Machine-learning estimates, not calculations

crystal, space group, case, functional, remark, result
zinc-blende GaSb, -, Si on the Sb sublattice next to an interstitial K atom, ML-predicted HSE06, -, binding energy of the complex formed via Si_Sb(-1) + K_i(+1) → Si_Sb–K_i(0) 0.28 eV
hexagonal La2O3, -, Sn_La substitution paired with an iron interstitial, estimated HSE06, shallow levels aren't counted, thermodynamic charge transition level (+3/+2) from the valence band 2.47 eV
HfO2, Pca21, nearest-neighbor pair of W in place of one Hf atom and Se replacing an O atom, ML-predicted HSE06, -, binding energy (attraction positive) for Se_O(0) + W_Hf(-3) → Se_O–W_Hf(-3) 1.27 eV
ZrO2, -, "interstitially diffusing Al [+1], monoclinic", ML-predicted r2SCAN, -, migration enthalpy 2.56 eV
cubic CaF2, -, Sb on Ca's site next to interstitial Cu, ML-predicted HSE06, -, binding energy of the pair in charge state +2 -0.1 eV
h-BN, P63/mmc, complex of a Ta_B substitution and a hydrogen atom at an interstitial site, estimated HSE06, -, fixed-charge binding energy (q = +1) 3.49 eV
diamond, -, S on C moving with a neighbouring V_C in the -2 charge state, estimated HSE06, -, rate-limiting migration barrier 7.61 eV
rhombohedral LaAlO3, -, first-neighbour pair formed by the C_Al substitutional defect and an extra F atom between lattice sites, ML-predicted HSE06, shallow levels aren't counted, +4/+3 thermodynamic level (from VBM) 0.1 eV
4H-SiC, -, As_Si + V_Si complex with charge +3, ML-predicted r2SCAN, -, diffusion barrier 6.11 eV
α-SnO, P4/nmm, nearest-neighbour configuration of Ba at a site normally held by Sn and the As-on-Sn substitution, ML-HSE06, -, binding energy of the +1 complex 0.34 eV
wurtzite ZnO, -, Si_Zn substitutional defect and a single Cl atom replacing O side by side, ML-HSE06, -, binding energy (positive if they attract) (between neutral defects) -1.72 eV
"Hf0.5Zr0.5O2 in hafnia's polar orthorhombic form, with Hf and Zr in alternate (001) planes", -, F on O's site next to Ti on Zr's site, ML-estimated HSE06, -, binding energy (positive if they attract) (Fermi level at the conduction band's bottom) 0.12 eV
GaAs, F-43m, "vacancy-assisted P on As sites (with V_As) in the +3 charge state, zinc-blende", ML-predicted r2SCAN, -, energy barrier for diffusion (excluding formation) 2.03 eV
HfSiO4, I41/amd, "+1 state of mobile interstitial Mn, zircon-type", ML-predicted HSE06, -, migration barrier 0.63 eV
α-Al2O3, -, nearest-neighbor pair of a V_O vacancy and an Ag atom occupying an Al site, ML-HSE06, shallow levels aren't counted, charge transition level (+1/0) below the conduction band minimum 6.94 eV
wurtzite AlN, -, complex of Fe in place of one Al atom and a vacant N site, surrogate HSE06, -, binding energy (positive if they attract) (Fe_Al(0) + v_N(+1) → Fe_Al–v_N(+1)) 0.53 eV
anatase TiO2, -, substitutional barium on the titanium sublattice next to niobium replacing a titanium atom, ML-predicted HSE06, -, binding energy (positive if they attract) (Fermi level at mid-gap) 0.15 eV
LiTaO3, R3c, "Na migration by the interstitial mechanism, rhombohedral, charge +1", surrogate r2SCAN, -, kinetic barrier to long-range diffusion 1.32 eV
TiC, -, "Se(C) diffusing via V(C), rock-salt", ML-estimated r2SCAN, -, diffusion barrier 4.9 eV
germanium, -, Zn on the Ge sublattice directly beside an extra Cu atom between lattice sites, estimated HSE06, -, binding energy for Zn_Ge(-2) + Cu_i(+1) → Zn_Ge–Cu_i(-1) 0.77 eV
β-Si3N4, -, I interstitial in the +1 charge state, ML-r2SCAN, -, migration barrier 0.37 eV
wurtzite GaN, -, interstitial H [-1], ML-estimated HSE06, -, migration enthalpy 1.69 eV
C-type Y2O3, -, nearest-neighbour configuration of an interstitial Cu atom and one Cu atom in an interstitial position, surrogate HSE06, shallow levels aren't counted, +2/0 charge-state transition energy above the VBM 4.36 eV
quartz-type GeO2, -, As occupying one O site and B at a site normally held by Ge side by side, surrogate HSE06, -, "energy lowering upon pairing, As_O(-1) + B_Ge(-1) → As_O–B_Ge(-2) -0.32 eV"
2H-WS2, P63/mmc, single Se atom replacing S immediately neighbouring the Se-on-S substitution, ML-HSE06, -, binding energy (positive if they attract) (Se_S(0) + Se_S(0) → Se_S–Se_S(0)) -0.1 eV
zinc-blende InP, -, O_i defect immediately neighbouring a single Na atom replacing In, ML-estimated HSE06, -, stabilization energy of the pair in Na_In(-2) + O_i(0) → Na_In–O_i(-2) 0.3 eV
CoSi2, Fm-3m, "substitutional Ga on the Si sublattice diffusing with a Si vacancy, fluorite-type", estimated r2SCAN, -, kinetic barrier to long-range diffusion 1.92 eV
zinc-blende GaP, -, single Hf atom replacing Ga with a single Se atom replacing P as its nearest neighbour, surrogate HSE06, -, energy gain upon Hf_Ga(+1) + Se_P(+1) + 2 e⁻ → Hf_Ga–Se_P(0) 0.02 eV
InGaZnO4, P2/m, "Ag replacing an In atom paired with substitutional Ta on the Zn sublattice, an ordered alloy", ML-HSE06, -, binding energy of the pair in charge state +1 1.94 eV
zinc-blende CdTe, -, complex of C replacing a Te atom and a Mo atom occupying a Cd site, estimated HSE06, -, binding energy associated with C_Te(-2) + Mo_Cd(0) → C_Te–Mo_Cd(-2) 0.16 eV
silicon, -, one Fe atom in an interstitial position in the first coordination shell of one As atom in place of a host Si atom, ML-HSE06, -, reaction energy gain for As_Si(+1) + Fe_i(0) + e⁻ → As_Si–Fe_i(0) 0.09 eV
β-Ga2O3, -, interstitial Nb carrying total charge +5, ML-predicted r2SCAN, -, long-range migration barrier 1.63 eV